Neural-network predictions (not calculations).

ML-r²SCAN + spin-orbit coupling gives Mn₂PoO₄Se (P4/mmm, no. 123) a spin splitting of the conduction band of 0 meV.

ML-r²SCAN + spin-orbit coupling predicts that Cd5(YO3)3F (Cm) has a spin splitting of the conduction band of 0 meV.

ML-r²SCAN + spin-orbit coupling predicts that SnNI (R3̄m, no. 166) has a spin splitting of the conduction band of 0 meV.

ML-r²SCAN + spin-orbit coupling predicts that BaH₂Cl (Fmmm, no. 69) has a spin splitting of the conduction band of 0 meV.

ML-r²SCAN + spin-orbit coupling gives BaSr2As2 (P-3m1) a spin splitting of the conduction band of 0 meV.

ML-r²SCAN + spin-orbit coupling predicts that PaCaO₂N (I4/mcm, no. 140) has a spin splitting of the conduction band of 0 meV.

ML-r²SCAN + spin-orbit coupling gives K2LaBiS4 (P2/m) a spin splitting of the conduction band of 0 meV.

ML-r²SCAN + spin-orbit coupling gives ordered Al₀.₂₅Ga₀.₇₅N (R3m, no. 160) a spin splitting of the conduction band of 0 meV.

ML-r²SCAN + spin-orbit coupling predicts that Sr₂KBr₅ (P2₁/c, no. 14) has a spin splitting of the conduction band of 0 meV.

ML-r²SCAN + spin-orbit coupling gives MoSrSiO₅ (C2/c, no. 15) a spin splitting of the conduction band of 0 meV.

ML-r²SCAN + spin-orbit coupling predicts that AuK₃O₂ (Cc, no. 9) has a spin splitting of the conduction band of 5 meV.

ML-r²SCAN + spin-orbit coupling gives Mo₂GaKO₈ (P3̄m1, no. 164) a spin splitting of the conduction band of 0 meV.

ML-r²SCAN + spin-orbit coupling gives AuPuSrTeS₂ (Cmcm, no. 63) a spin splitting of the conduction band of 0 meV.

ML-r²SCAN + spin-orbit coupling gives TlK₂CsI₄ (P2/m, no. 10) a spin splitting of the conduction band of 0 meV.

ML-r²SCAN + spin-orbit coupling gives C₁₂H₂F₈N₂ (P2₁/c, no. 14) a spin splitting of the conduction band of 0 meV.

ML-r²SCAN + spin-orbit coupling gives C₁₂F₂₄Se₄ (Fmmm, no. 69) a spin splitting of the conduction band of 0 meV.

ML-r²SCAN + spin-orbit coupling predicts that ReTiPbO₆ (P3̄1c, no. 163) has a spin splitting of the conduction band of 0 meV.

ML-r²SCAN + spin-orbit coupling gives TiBa₃Te₄ (Pnma, no. 62) a spin splitting of the conduction band of 0 meV.

ML-r²SCAN + spin-orbit coupling gives CsKAgP (P21/m) a spin splitting of the conduction band of 0 meV.

ML-r²SCAN + spin-orbit coupling predicts that Pt₄CoCd₃F₂₄ (R3̄m, no. 166) has a spin splitting of the conduction band of 0 meV.

ML-r²SCAN + spin-orbit coupling predicts that SnInLiF₆ (P3̄1c, no. 163) has a spin splitting of the conduction band of 0 meV.

ML-r²SCAN + spin-orbit coupling gives CdCaRb₂Sb₂ (Pmc2₁, no. 26) a spin splitting of the conduction band of 0 meV.

ML-r²SCAN + spin-orbit coupling gives GaAuS₂ (Pccm, no. 49) a spin splitting of the conduction band of 0 meV.

ML-r²SCAN + spin-orbit coupling predicts that Cr₃TeH₁₀N₂O₁₄ (P1̄, no. 2) has a spin splitting of the conduction band of 0 meV.